Estimates for ideal, clean interfaces

## rhombohedral BaTiF6 (01-12) grown on orthorhombic ScAlO3 (100)
estimated r2SCAN+rVV10 results
work of separation: 1.3 J m⁻²